Learned estimates of DFT results for real and hypothetical materials (not first-principles results):

[ML-r²SCAN+rVV10 with HSE06 band edges] La2SiO5(100) with an Al(001) overlayer: φBn = 2.00 eV
[ML-r²SCAN+rVV10 with HSE06 band edges] InTaO4(010) with a Ta(110) overlayer: φBn = 1.14 eV
[ML-r²SCAN+rVV10 with HSE06 band edges] LaGaO3(120) with a Rh(001) overlayer: φBn = 2.74 eV
[ML-r²SCAN+rVV10 with HSE06 band edges] AlPO4(10−12) with an Ir(001) overlayer: φBn = 3.45 eV
[ML-r²SCAN+rVV10 with HSE06 band edges] Ir(001) on Sr2TiO4(001) (K2NiF4 structure): φBn = 0.70 eV
[ML-r²SCAN+rVV10 with HSE06 band edges] YPO4(100) with an Ag(001) overlayer: φBn = 3.43 eV
[ML-r²SCAN+rVV10 with HSE06 band edges] Ta2O5(110) with a Rh(001) overlayer: φBn = 2.04 eV
[ML-r²SCAN+rVV10 with HSE06 band edges] Li3PO4(110) with a Pd(111) overlayer: φBn = 5.18 eV
[ML-r²SCAN+rVV10 with HSE06 band edges] BaF2(111) with a TiN(001) overlayer: φBn = 1.71 eV
[ML-r²SCAN+rVV10 with HSE06 band edges] NaCl(001) with a Fe(110) overlayer: φBn = 2.46 eV
[ML-r²SCAN+rVV10 with HSE06 band edges] CaF2(111) with a CoAl(110) overlayer: φBn = 3.54 eV
[ML-r²SCAN+rVV10 with HSE06 band edges] ZnWO4(010) with an Al(111) overlayer: φBn = 0.28 eV